Rough figures, taken from calculations and perturbed at random.

Entry for diffusion of interstitial S in hexagonal lanthanum(III) oxide (2+ charge state): approximate HSE06 hybrid DFT migration barrier (within the (0 0 1) plane) = about 1.5 eV.
The approximate HSE06 hybrid DFT value of the metastable transition level below conduction band (0/-1) for the complex formed by a substitutional Cd impurity at the Ga site and a substitutional F impurity at the N site in gallium(III) nitride (GaN) is 0.4 eV.
[approximate r2SCAN meta-GGA] The unrelaxed work of separation for a crystalline MoC gate electrode on Al2O3, with 7 interfacial O atoms per nm² (remark: a learned potential made the glass) is 1.21 J/m².
In the case of a WSSe/PtSTe van der Waals heterostructure (remark: this method failed a lab check: barrier for holes), the hole barrier from the lower sheet into the upper from approximate r2SCAN+rVV10 with HSE06 band edges is about 0.0 eV.
With exchange and correlation described by approximate HSE06 hybrid DFT, the transition level above valence band (+6/+4) for As on Ge's site next to N on O's site in rutile GeO2 (P42/mnm) (remark: As_Ge–N_O(+6) may not be converged; As_Ge–N_O(+4) has rearranged away from the named sites; As_Ge–N_O(+4) may not be converged; the host may rearrange around As_Ge–N_O(+6)) is -0.18 eV.
The approximate PBE0 data give the transition level above valence band (+2/+1) for La on Hf's site next to Si on Hf's site in HfSiO4 (I41/amd) (remark: the host may rearrange around La_Hf–Si_Hf(+1)) as 0.38 eV.
Applied to Re migration by the vacancy mechanism in Ru (P63/mmc, hcp, on Ru's site, paired with a vacancy of Ru), approximate r2SCAN meta-GGA gives the activation energy of diffusion as about 4.70 eV.
